1. Y-Rh-Ag compound Y₄RhAg₃ (P4/mmm): ML-DFT-r2SCAN Drude plasma frequency 4.9 eV
2. Pm-3m AuZn(100) on P213 RuSi(110): ML-r2SCAN+rVV10 with HSE06 band edges (remark: this method failed a lab check) n-type Schottky barrier 0.4 eV
3. Ir16Pt7Sb (Cm), (20-3) surface: ML-DFT-r2SCAN surface energy 2.2 J/m²
4. Na2CaZn2Hg2Sb4 (I41/amd): ML-r2SCANh formation enthalpy -0.4 eV/atom
5. Zn0.4375Cd0.5625Se/Cd0.4375Mg0.5625Se on GaSb(110): ML-HSE06+SOC (remark: this method failed a lab check) hole barrier from the first layer into the second layer 0.5 eV
6. amorphous In50Si34Zn16 oxide: ML-DFT-r2SCAN (remark: a learned potential made the glass) εs 11
7. BaS(100) grown on Bi₂TeO₅(100): ML-r2SCAN+rVV10 with HSE06 band edges hole barrier from the film into the substrate 0.9 eV
8. Hf-Ag-Au compound Hf₄AgAu (P4/mmm), (100)-oriented surface: ML-DFT-r2SCAN work function Φ 3.6 eV
9. Au3Ir5 (Amm2), (100) surface: an ML model of the study of adsorption in HSE06+D4 (starting from r2SCAN's structures) adsorption energy E_ads of OH calculated using HSE06 with the D4 dispersion correction 1.1 eV
10. O₁₁Pb₃S₂ (Cm): ML-r2SCAN+rVV10 formation enthalpy -1.5 eV/atom
11. Ti₃Mo/a-HfO₂ interface: ML-DFT-r2SCAN (remark: a learned potential made the glass; this method failed a lab check) eWF 3.6 eV
12. Nb4MoO13 (Pm), Ni on Mo's site: ML-DFT-HSE06 (remark: further charges may be stable) (+/0) charge transition level above the VBM 0.8 eV